Compound & Space group & Functional & Result \\
\hline
Sr12AlIn3As9P3 & P-1 & ML-r²SCAN & hole mass 1.09 m_e \\
Cs2PdF4 & P21/c & ML-r²SCAN & hole mass 15.6 m_e \\
WTeO$_6$ & P2/c & ML-r2SCAN+U & hole mass 3.6 m_e \\
AlInZnS$_4$ & Imma & ML-r2SCAN+rVV10 & hole mass 0.85 m_e \\
GaTl$_4$Br$_5$ & I4/mmm & ML-r2SCAN+rVV10 & hole mass 0.38 m_e \\
Ba3YMg3Bi2Sb3 & I-4 & ML-r2SCAN+rVV10 & hole mass 0.47 m_e \\
BiGaPd$_2$Ti$_2$ & I-42d & ML-r²SCAN & hole mass 1.56 m_e \\
CdNa$_2$CsH$_5$ & I4/mcm & ML-r²SCAN & hole mass 1.13 m_e \\
TcCuF$_7$ & C2/c & ML-r²SCAN & hole mass 10.3 m_e \\
V$_{15}$Si$_8$O$_{56}$As & R3 & ML-r²SCAN & hole mass 8.2 m_e \\
MgAl(HPO$_4$)(PO$_4$)·2H$_2$O & P2$_1$ & ML-r²SCAN & hole mass 11.1 m_e \\
C$_2$H$_6$NO$_4$KS$_2$ & P2$_1$/c & ML-r2SCAN+rVV10 & hole mass 18.1 m_e \\
C28H36F2S4Si2 & P-1 & ML-r2SCAN+rVV10 & hole mass 5.7 m_e \\
SrSb2SeS3 & P-1 & ML-r2SCAN, averaged at 300 K, over all directions & mean hole mass 1.21 mₑ \\
Cd4SiAg8Ge3S16 & P-1 & ML-r²SCAN & hole mass 1.95 m_e \\
CoSO$_4$·5H$_2$O & P-1 & ML-r2SCAN+rVV10 & hole mass 21.2 m_e \\